Estimated by a model fitted to DFT

surrogate HSE06 predicts that Ag on Hf's site next to P on O's site in monoclinic HfO2 has a reaction energy gain for Ag_Hf(-3) + P_O(+1) → Ag_Hf–P_O(-2) of 1.92 eV.
surrogate HSE06 predicts that interstitial Au atoms in the +1 charge state in Ge (diamond-cubic) has a diffusion barrier of 0.16 eV.
estimated HSE06 gives S substituting for Si beside Cl at a Si site in 4H-SiC a binding energy evaluated at the conduction band's bottom of 1.5 eV.
ML-estimated HSE06 gives a complex of a Co atom at an interstitial site and an extra, interstitial F atom in diamond cubic Si (Fd-3m) a binding energy (positive if they attract) (Co_i(+1) + F_i(-1) → Co_i–F_i(0)) of 0.95 eV.
ML-HSE06 predicts that a S dopant on a N site complexed with vanadium in an interstitial position in wurtzite AlN (remark: shallow levels aren't counted) has a trap level E_t − E_v (3+/2+) of 2.04 eV.
ML-predicted HSE06 predicts that an extra F atom between lattice sites adjacent to an extra Cl atom between lattice sites in wurtzite GaN (remark: shallow levels aren't counted) has a location of ε(0/-1) above the valence band edge of 2.93 eV.
estimated HSE06 gives Br on the O sublattice and Si on the O sublattice side by side in rutile SnO2 (P42/mnm) (remark: shallow levels aren't counted) an energy of the +7/+5 transition below the conduction band bottom of 2.04 eV.
surrogate HSE06 gives Hf on Al's site next to Y on Al's site in theta-Al2O3 (remark: shallow levels aren't counted) a 0/-1 level, VBM-referenced of 5.56 eV.
ML-HSE06 gives Re at a Ga site beside a N atom occupying an O site in β-Ga2O3 (remark: shallow levels aren't counted) a position of the +5/+3 level above the VBM of 0.38 eV.
surrogate HSE06 gives Sc occupying one Si site paired with the Ti_Si substitutional defect at nearest-neighbour distance in β-Si3N4 (remark: shallow levels aren't counted) a thermodynamic -2/-3 level above the valence band of 5.77 eV.
ML-HSE06 gives Sr substituting for Zr paired with Zn in place of one Zr atom in monoclinic ZrO2 (P21/c) (remark: shallow levels aren't counted) a -1/-2 ionization level above the VBM of 1.22 eV.
ML-predicted HSE06 predicts that a single Li interstitial immediately neighbouring a single B vacancy in bulk hexagonal BN has a neutral binding energy of 6.2 eV.